README: all listed values are machine-learned estimates of what the stated method would give and should not be cited as calculations or measurements. Some random noise has been added.

According to ML-predicted DFT (r2SCAN), the dopant segregation energy (positive if the dopant prefers the semiconductor interior to every interface site) for a single As atom replacing Si at the TiAl/Si(100) interface (remark: an idealized interface) equals -0.54 eV.
Q: What is the ML-predicted hybrid DFT (HSE06) binding energy (positive if they attract) (between neutral defects) for a pair made of Sc incorporated on the Si sublattice and Pd in an interstitial position in 3C-silicon carbide? A: 2.49 eV.
What does ML-predicted hybrid DFT (HSE06) give for the Eb (positive means attraction) for neutral defects of Al on Ge's site next to H on Si's site in zinc-blende SiGe (F-43m, an ordered alloy)? 0.9 eV.
Turning to a film of Ag(111) on rutile-structured TiO2(110) with 7.8e14 F atoms per square centimetre at the interface (remark: this method failed a lab check: a work of adhesion's change between two substrates), the ML-predicted r2SCAN+rVV10 relaxed separation energy per unit area amounts to 1.6 J/m^2.
ML-predicted hybrid DFT (HSE06) pair binding energy (isolated defects minus complex) for neutral defects for a substitutional Cl atom neighboring the Ti interstitial (Cl_Ge–Tiᵢ) in Ge: about 2.4 eV.
If ML-predicted DFT (r2SCAN) is used for one Ag atom in an interstitial position at the Si(110) face beneath a layer of LaSn3 (remark: an idealized interface), the resulting dopant segregation energy is -2.9 eV.
The association energy (neutral pair from neutral constituents, positive if bound) that ML-predicted hybrid DFT (HSE06) assigns to Co on Ge's site next to Cu on Si's site in zinc-blende SiGe (F-43m, an ordered alloy) is about 0.2 eV.
Within ML-predicted r2SCAN+rVV10, the impurity-modified work of separation for Tl(0001) on NbB(111) with 0.88 ML of C trapped beneath the film (remark: this method has passed no lab check, and failed one on pairs that react) comes to 0.8 J/m^2.
